Surrogate-model predictions (not simulated directly):

TiPd2B2 in R-3m, rhombohedral by ML-r2SCAN => heat of formation -0.56 eV per atom
ordered MgTe0.25Se0.75 in P-1, triclinic by ML-HSE06 => high-frequency relative permittivity 5.31
C9H13ClAl4 in P21 by ML-HSE06 => predicted band gap Eg 4.42 eV
Sr2In2(B2O5)(BO3)2 in C222, orthorhombic by ML-r2SCAN => heat of formation -2.60 eV per atom
AlxGa1−xP (x = 0.6875)/AlAs1−xPx (x = 0.625), strained to GaP (001) by ML-HSE06 with spin–orbit coupling (remark: this method failed a lab check) => ΔEv (first layer relative to the second layer) -0.14 eV
HgGaAlSnAs4(103) in P-42_1m, tetragonal by ML-r2SCAN => ionization potential 5.17 eV
ScTa3N6(010) in Pmn2_1, orthorhombic, from the bulk band edges by ML-HSE06 => ionization potential 6.23 eV
Mg3Al4O9 in C2/c by ML-r2SCAN => me* 0.41 m₀
YMn5V7 in Cm, monoclinic by ML-r2SCAN => shear modulus μ 63 GPa
Ag(111)/YPO4(100) by ML-r2SCAN+rVV10 (remark: this method failed a lab check) => interfacial work of separation 0.62 J m-2
Sr3ZrAl2B6O9 in Cc, (11-1) surface, from the bulk band edges by ML-r2SCAN => ionization potential 3.61 eV
LaPtMgTe5 in Cmmm, orthorhombic by ML-r2SCAN => heat of formation -0.89 eV per atom
Tl3NbSe8 in R-3m, rhombohedral by ML-r2SCAN+rVV10 => heat of formation -0.35 eV per atom
KTh2Ta7C9 in P4/mmm, tetragonal by ML-r2SCAN => shear modulus μ 88 GPa
AgBS2 in Pca2_1, orthorhombic by ML-r2SCAN => shear modulus μ 31.9 GPa
SrSnxGe1−xO3 (x = 0.75)/Sr0.5Pb0.5Zr0.5Sn0.5O3, strained to SrTiO3 (001) by an ML model of a dielectric-dependent hybrid with spin–orbit coupling (remark: this method failed a lab check) => ΔEv (first layer relative to the second layer) -1.29 eV
a-Al2O3/Ir3Be interface, with 2 O/nm² at the interface by ML-r2SCAN (remark: a learned potential made the glass) => work of separation W_sep without relaxation 2.12 J m-2
Li4Cu2Ge3Pd3Se12 in Pm, monoclinic by ML-r2SCAN+rVV10 => predicted band gap Eg 0.00 eV
β-(AlxIn1−x)2O3 (x = 0.75)/β-AlInxGa1−xO3 (x = 0.5), strained to β-Ga2O3 (010) by an ML model of a dielectric-dependent hybrid with spin–orbit coupling (remark: this method failed a lab check) => ΔEc (second layer relative to the first layer) -0.79 eV
RuP4 in Im-3m by ML-r2SCAN (remark: without LO-TO splitting) => ω_max(Γ) 485 cm⁻¹
SnTaO4 in C2/m, monoclinic by ML-r2SCAN+U (remark: without LO-TO splitting) => ω_max(Γ) 868 cm⁻¹
V(110)/YF3(111) by ML-r2SCAN+rVV10 with HSE06 band edges => Ec − EF at the interface 3.40 eV
Mg2Y on 6H-SiC(000-1) by ML-r2SCAN => energy per unit interface area 1.00 J m-2
GaP(100) with a NiSb overlayer by ML-r2SCAN => energy per unit interface area 0.96 J m-2